Estimates only: a machine-learned model predicted what each named method would give, and no value below is a calculation or measurement. Some random noise has been added.

[estimated r2SCAN] The relaxed separation energy per unit area for an overlayer of Pb(001) on NiSi(011) (MnP structure) with 10.6 atoms/nm² of Cl at the buried interface (remark: not checked against measurements) is about 0.7 J/m2.
In estimated r2SCAN, the relaxed work of separation (impurity left on the energetically preferred surface) associated with Cu(001) bonded to Al2O3(11-20) (corundum structure) with Si at a coverage of 0.45 ML in between (remark: not checked against measurements) is about 0.68 J/m2.
For the first-neighbour pair formed by a vacancy on the P sublattice and an extra Ni atom between lattice sites in zinc-blende InP, the estimated HSE06 neutral-pair binding energy is about 1.67 eV.
The short answer is that the estimated HSE06 neutral binding energy (referenced to the two isolated neutral defects, positive if pairing is favoured) for one Ta atom in an interstitial position as a nearest neighbour of one C atom in an interstitial position in TiO2 (I41/amd) is about 2.3 eV.
For a system consisting of Sb(0001) on Pd2Si(11-21) (Fe2P structure) with 0.57 ML of O between them (remark: not checked against measurements), the estimated r2SCAN relaxed work of separation is about 0.65 J/m2.
The estimated r2SCAN prediction for the interfacial dopant segregation energy of one C atom in an interstitial position at the buried interface of V3Ge-covered Si(001) (remark: an idealized interface) is about -1.0 eV.
The estimated r2SCAN result for the film-substrate work of separation (including relaxation, with the impurity remaining on the surface where it is more stable) of the Ru(0001)/rock salt-type MgO(110) junction incorporating 7.2 atoms of Zr per square nanometre (remark: not checked against measurements) is 2.7 J/m2.
